Throughout this document, values are a machine-learned model's estimates of what the named functional would produce, not calculations or measurements. Some random noise has been added.

Note that the ML-estimated HSE06 binding energy E_b (neutral pair from neutral constituents, energy cost of separating the pair) for a Co interstitial complexed with a Pt interstitial (Coᵢ–Ptᵢ) in cuprite (Cu₂O) is about 1.7 eV.
Within ML-estimated HSE06, the binding energy (positive if they attract) (between neutral defects) for the complex formed by an Ag-for-Hf substitution and a Cu interstitial defect in o-HfO2 (Pca2_1, No. 29) comes to 5.1 eV.
The table lists the ML-estimated HSE06 binding energy (positive if they attract) (between neutral defects) for a pair made of the Mn interstitial and H substituting for O in zircon (ZrSiO4) as 2.30 eV.
For reference, the ML-estimated HSE06 complex binding energy (neutral pair from neutral constituents, energy released on pairing) for the Co–vacancy complex (Co(Ga)–V(As)) in GaAs is about 0.99 eV.
ML-estimated HSE06 pairing energy (positive if bound) for neutral pair from neutral constituents for Ag on Si's site next to interstitial Cr in ZrSiO4 (I41/amd): 7.5 eV.
